{"formula": "film of rhombohedral KHoS₂(10-14) on cubic copper tantalum sulfide (110)", "xc": "ML-r2SCAN+rVV10 with HSE06 band edges", "remark": "4f levels left out", "valence offset (film less substrate) [eV]": -0.41}
{"formula": "MgBe3Te3S", "sg": "Pnna", "xc": "ML-r2SCAN+rVV10", "electron effective mass [m_e]": 0.43}
{"formula": "triclinic SnCrO₃", "sg": "P-1", "xc": "ML-HSE", "electronic permittivity": 5.09}
{"formula": "orthorhombic ErCoB₄", "sg": "Pbam", "xc": "ML-r²SCAN", "shear modulus [GPa]": 186}